Rough figures, taken from calculations and perturbed at random

Formula, Symmetry, System, Functional, Remark, Result
CuAu-I ordered InGaAs2, P-4m2, "Be on Ga's site next to S on As's site, an ordered alloy", approximate HSE06 hybrid DFT, -, "E_b (Fermi level at the conduction band minimum, positive if bound) 0.39 eV"
m-HfO2, -, sulfur dopant on an oxygen site neighboring a fluorine interstitial, approximate HSE06 hybrid DFT, S_O–F_i(+5) can rearrange into a lower defect; the host may rearrange around S_O–F_i(+5); S_O–F_i(+5) may not be converged; S_O–F_i can rearrange into a lower defect; the host may rearrange around S_O(+6); S_O(+6) may not be converged; F_i can rearrange into a lower defect, "E_b (S_O^•••••• + F_i′ → (S_O-F_i)^•••••, positive if bound) 2.5 eV"
Si, -, gold at a substitutional site neighboring indium at a substitutional site, approximate HSE06 hybrid DFT, -, (1+/0) thermodynamic transition level above the valence band edge -0.2 eV
sapphire (Al2O3), -, calcium dopant on an aluminum site neighboring a copper interstitial, approximate HSE06 hybrid DFT, -, (1+/0) thermodynamic transition level above the valence band edge 3.15 eV
alpha-quartz SiO2, P3221, As on Si's site next to B on Si's site, approximate HSE06 hybrid DFT, the host may rearrange around As_Si–B_Si(-2), (0/2−) thermodynamic transition level below the conduction band edge 2.24 eV
monoclinic ZrO2, "P2_1/c, No. 14", carbon dopant on an oxygen site neighboring a magnesium dopant on a zirconium site, approximate HSE06 hybrid DFT, C_O(+6) may not be converged, "E_b (C_O^•••••• + Mg_Zr′′ → (C_O-Mg_Zr)^••••, positive if bound) 3.54 eV"
monoclinic InGaZnO4, "P2/m, No. 10", "aluminum dopant on a zinc site neighboring a tin dopant on an indium site, ordered alloy structure", approximate HSE06 hybrid DFT, -, "E_b (Fermi level in the middle of the gap, positive if bound) 0.05 eV"
zircon-type HfSiO4, -, fluorine dopant on an oxygen site neighboring a hafnium vacancy, approximate HSE06 hybrid DFT, F_O–v_Hf(-5) has rearranged away from the named sites; the host may rearrange around F_O–v_Hf(-5); F_O–v_Hf(-5) may not be converged, (3−/5−) thermodynamic transition level above the valence band edge 7.28 eV
InP, -, beryllium dopant on an indium site neighboring a phosphorus vacancy, approximate HSE06 hybrid DFT, -, "E_b (Be_In′ + V_P^••• → (Be_In-V_P)^••, positive if bound) 1.56 eV"
β-Ga2O3, -, "interstitial germanium (Ge_i) diffusion, charge state +4", approximate r2SCAN meta-GGA, "In r2SCAN a form with the displaced host atom further from the guest, or the host further rearranged, lies up to 0.1 eV below the lowest compact form", energy barrier for migration along [0 0 1] 0.62 eV
La2O3, P-3m1, "P migration by the interstitial mechanism, hexagonal, charge -1", approximate r2SCAN meta-GGA, -, migration energy barrier E_m parallel to the (0 0 1) plane 0.97 eV
cubic BN, "F-43m, No. 216", carbon dopant on a nitrogen site neighboring a magnesium dopant on a boron site, approximate HSE06 hybrid DFT, -, (0/1−) thermodynamic transition level above the valence band edge 1.66 eV